Formula & Symmetry & Method & Result \\
\hline
lithium aluminum disulfide (LiAlS2) & #33 & ML-DFT-r2SCAN & clamped-ion dielectric permittivity ε(∞) 3.98 \\
MgGa2Sn6P2O16 & #4 & ML-DFT-HSE06 & clamped-ion dielectric permittivity ε(∞) 3.79 \\
lithium thallium magnesium oxide (LiTlMg6O8) & #225 & ML-DFT-r2SCAN & optical dielectric constant calculated with r2SCAN 3.50 \\
bismuth ruthenium oxide (BiRuO3) & #2 & ML-DFT-HSE06 & clamped-ion dielectric permittivity ε(∞) 9.7 \\